Values estimated by a neural network for materials that may not exist (not simulated directly):

compound, space group, case, method, remark, result
amorphous S0.67Se0.23Ge0.1, -, -, ML-r2SCAN+rVV10, a learned potential made the glass, formation energy 0.0 eV/atom
largely disordered Tl3Ni/amorphous SiO2, -, -, ML-DFT (r2SCAN), a learned potential made the glass, unrelaxed W_sep 0.2 J m-2
Co4Sb9As3, R3, (11-20) facet, ML-r2SCAN+rVV10, -, surface energy γ 1.1 J m-2
DyGa3, R-3m, -, ML-DFT (r2SCAN), -, plasma frequency 3.9 eV
Cs2Rb2I3Br, P4_2/mnm, -, ML-r2SCAN+rVV10, -, effective mass of a hole (m*h) 3.1 m₀
TiS2 contact to 1L PdS2, -, -, ML-r2SCAN+rVV10 with HSE06 band edges, this method failed a lab check, n-type Schottky barrier 1.6 eV
amorphous Al0.6Nd0.4O1.09N0.27/InAs heterojunction, -, -, ML-r2SCAN with hybrid band edges, a learned potential made the glass; this method failed a lab check; 4f levels left out, "conduction band offset (CBO, Al0.6Nd0.4O1.09N0.27 relative to InAs) 3.1 eV"
Cu3TaSe4(100) [P-43m] with an InSe(0001) [P6_3/mmc] overlayer, -, -, ML-r2SCAN+rVV10 with HSE06 band edges, -, ΔEv (InSe relative to Cu3TaSe4) -0.5 eV
film of LiGa(111) [Fd-3m] on InSe(0001) [P6_3/mmc], -, -, ML-r2SCAN+rVV10, this method failed a lab check, work per unit area to separate the interface into two free surfaces 0.5 J m-2
SiGe, R3m, mercury atom occupying a silicon lattice site, "an ML model of the study of a defect (r2SCAN, against HSE06's band edges)", further charges may be stable, ΔEf of the defect at midgap under optimal growth conditions for its formation 1.9 eV
Sn/Si0.40625Ge0.59375 on Si0.75Ge0.25(001), -, -, ML-HSE06+SOC, this method failed a lab check, ΔEv (Sn relative to Si0.40625Ge0.59375) 0.5 eV
Mo2B/InAlP2(001) interface, -, -, ML-r2SCAN with HSE06 band edges, this method failed a lab check, n-type Schottky barrier 1.0 eV
RhPd2Sn2, Cmc2_1, (100) facet, ML-r2SCAN+D4, -, surface energy γ 1.3 J m-2
Sr2CaAlWN5, P-1, -, ML-hybrid DFT (HSE06), -, estimated bandgap 3.4 eV
C2H7FeO8As, P2_1/c, "(010) facet, from the bulk band edges", ML-r2SCAN+U+rVV10, -, ionization potential (IP) 5.0 eV
Tb3NO3, Pnma, -, ML-DFT (r2SCAN), without LO-TO splitting, top zone-centre optical mode 661 cm-1